Q: What does ML-r2SCAN+U give for a neutral Si vacancy in AlSiO(PO4)2 [P4/ncc] (Si-rich)?
A: The ΔEf is 13.9 eV.

Q: What does ML-r2SCAN+rVV10 give for NaTlO₂ (101̄4) [R3̄m]/Lu₂O₃ (110) [Ia3̄] (remark: this method failed a lab check)?
A: The interfacial work of separation is 1.5 J m-2.

Task: estimate the ML-r2SCAN+rVV10 result for Cs₃ThPbBr₄Cl₅ [Cm].
Answer: electron effective mass m* 4 m_0

Q: What does ML-RPBE give for PdIr₂O₆(010) surface [Cmmm]?
A: The chlorine adsorption energy calculated with the RPBE functional is 0.4 eV.

Q: What does ML-DD-RSH-CAM give for Mg on Al's site in AlSb [P63mc] (remark: further charges may be stable)?
A: The ε(−1/0) − Ev is 0.0 eV.

Task: estimate the ML-r²SCAN result for Ti₃CrC [Pmm2].
Answer: plasma energy ħω_p 2.1 eV

Task: estimate the ML-r2SCAN with HSE06 band edges result for Mg_{Cu} in LiCu₂PS₄ [Pmn2₁] (remark: further charges may be stable).
Answer: ε(0/+1) − Ev 2.3 eV

Q: What does ML-r²SCAN give for MgZr₂InFe₁₅Ir₃(201) surface [C222]?
A: The work function φ is 4.2 eV.